{"formula": "a-Si0.65Y0.22Zr0.13O1.7N0.13", "xc": "ML-r²SCAN+rVV10", "remark": "a learned potential made the glass", "mean cation coordination number": 4.77}
{"formula": "CaLaNS", "sg": "R3m", "case": "at 300 K", "xc": "ML-r²SCAN", "C_v-weighted anharmonic phonon linewidth as % of frequency": 2.54}
{"formula": "Ca3GeO5", "sg": "I4/mcm", "xc": "ML-r²SCAN with spin–orbit coupling", "r2SCAN band gap with spin-orbit coupling [eV]": 3.52}
{"formula": "LaMg5InAs2", "sg": "P4/mmm", "xc": "ML-r²SCAN", "reflectance at 550 nm [%]": 48.4}
{"formula": "CaCrC", "sg": "P4/mmm", "xc": "ML-r²SCAN", "energy of the lowest non-ferromagnetic order relative to the ferromagnetic state [meV per magnetic atom]": -17}
{"formula": "Tl3ScPu2Se6", "sg": "C2/m", "xc": "ML-r²SCAN+rVV10", "m_dh* [m_0]": 4.8}
{"formula": "SrBiTaO5", "sg": "Pbca", "xc": "ML-r²SCANh", "V/N [A^3/atom]": 14.9}
{"formula": "Cu2CrSiS4", "sg": "Pmn21", "xc": "ML-r²SCAN", "average sound velocity [km/s]": 3.28}
{"formula": "SrI4O6", "sg": "P4/mmm", "case": "at 300 K", "xc": "ML-r²SCAN", "4ph percentage of the scattering rate of heat-carrying modes": 12.6}
{"formula": "B7O13", "sg": "P-1", "case": "(0 0 1) surface plane", "xc": "ML-r²SCAN", "tensile surface stress τ averaged over in-plane directions [N/m]": 0.10}
{"formula": "Ni2AlSi", "sg": "Fm-3m", "xc": "ML-r²SCAN", "D(E_F) [per eV per atom]": 0.293}
{"formula": "Na2MnF6", "sg": "P6_3mc", "xc": "ML-r²SCAN+U", "average sound velocity [km/s]": 2.63}
{"formula": "In35Cu2Si14Au5", "sg": "Cmmm", "xc": "ML-r²SCAN", "total density of states (TDOS) at E_F [per eV per atom]": 0.299}
{"formula": "Sr2MgC", "sg": "Cmcm", "xc": "ML-r²SCAN+rVV10", "reflectance at the dip minimum [%]": 38.8}
{"formula": "MgCu2SbPS6", "sg": "C2/c", "case": "at 300 K", "xc": "ML-r²SCAN+rVV10", "lattice thermal conductivity [W m-1 K-1]": 1.34}
{"formula": "zirconium tetrabromide (ZrBr4)", "sg": "I4_1/amd", "xc": "ML-r²SCAN shifted to the HSE06 gap", "n(E ⊥ c) at 589 nm": 2.18}
{"formula": "La2ScIr4Mn3", "sg": "P-4m2", "xc": "ML-r²SCAN", "free-carrier plasma energy without interband screening [eV]": 2.48}
{"formula": "In7Ni2", "sg": "P-31m", "xc": "ML-r²SCAN", "elastic anisotropy index Aᵁ": 0.63}
{"formula": "Cd3BeO4", "sg": "Pmn21", "xc": "ML-r²SCAN", "energy of zero-point lattice vibrations [meV atom⁻¹]": 62.6}
{"formula": "La3PdAu3", "sg": "Imm2", "xc": "ML-r²SCAN", "longitudinal sound velocity v_L [km/s]": 3.00}
{"formula": "Ca2VN3", "sg": "Cmc2_1", "case": "(0 1 0) surface plane, from the bulk band edges", "xc": "ML-HSE06", "electron affinity (EA) [eV]": 0.53}
{"formula": "molybdenum trioxide (100) on a barium calcium tungstate (112) substrate", "xc": "ML-r²SCAN+rVV10 with HSE06 band edges", "CBO (MoO3 − Ba2CaWO6) [eV]": -2.49}
{"formula": "WCo2B4", "sg": "Immm", "xc": "ML-r²SCAN", "cohesive energy of the solid [eV per atom]": 6.32}
{"formula": "a-TeO2-Al2O3 (29 mol% Al2O3, balance TeO2)", "xc": "ML-r²SCAN+rVV10", "remark": "a learned potential made the glass", "mean cation coordination number": 4.13}